Estimates, from a fitted model

# ML-estimated band gap [eV]; ML-estimated energy of formation [eV/atom]
NdMgSO 1.8 -2.60
MgHg₃S₄ 1.5 -0.56
Sr2F0.78Zn0.22TeO6 4.2 -2.35
TiAgAs₂Se₉ 1.1 -0.35
Ga₀.₀₂In₄.₉₈Mo₁₈O₂₈ 0.66 -1.70
Cd₀.₁₇Zn₀.₈₃S 3.3 -0.99
hexagonal CsMgBr₃ [P6₃/mmc] 6.5 -1.99
Ba3Bi2SeO9 2.6 -2.04
Al₀.₃₁Ga₀.₆₉As 1.8 -0.48
Ni₀.₂Fe₀.₈P₂ 0.21 -0.47
GaP₁₅ 1.3 -0.08
Ni₃As₂S₈ 1.2 -0.33
Fe₂PdI₈ 1.9 -0.28
Pb0.99Ca0.01Bi2Se4 0.34 -0.37
CsFe(SO₃)₂ 3.2 -1.69
Cd0.2Fe0.02In2.38Ag0.4S4 1.8 -0.70
cubic FeF₀.₆H₂.₄ [Pm-3m] 3.1 -0.49
FeAs₂MoO₇ 1.8 -1.60
Na₃Ca₃Pr₃WSe₁₁ 1.9 -1.75
CsSbSe₀.₁₅S₁.₈₅O₈ 4.0 -1.66
Br₅LiYb₂ 2.8 -2.15
TlBiSe₃ 0.66 -0.29
Pt0.9Br2O0.1 1.2 -0.32
Rb₇Cd₆In₃Pd₆S₂₀ 1.9 -0.86